Neural-network predictions for real and hypothetical materials (not simulated directly).

compound & space group & system & functional & remark & result \\
\hline
MgMnSeS & R3m, No. 160 & vacancy on the selenium sublattice, in the growth regime where the defect forms most readily & ML-r2SCAN with HSE06 band edges & further charges may be stable & formation energy with Fermi level in mid gap 2.30 eV \\
LiCaLuMgS$_{4}$ & P2/m, No. 10 & lanthanum on the calcium site, in the growth regime where the defect forms most readily & ML-r2SCAN with HSE06 band edges & further charges may be stable & formation energy with Fermi level in mid gap -0.57 eV \\
MgZrIrIn & F$\bar{4}$3m, No. 216 & tin on the indium site, in the growth regime where the defect forms most readily & ML-r2SCAN with HSE06 band edges & further charges may be stable & formation energy with Fermi level in mid gap 0.36 eV \\
K$_{2}$AgSb & Cmcm, No. 63 & hydrogen interstitial & an ML model of the study of a defect (r2SCAN+rVV10, against HSE06's band edges) & further charges may be stable & defect's formation energy in mid-gap, under the growth that favours it 1.48 eV \\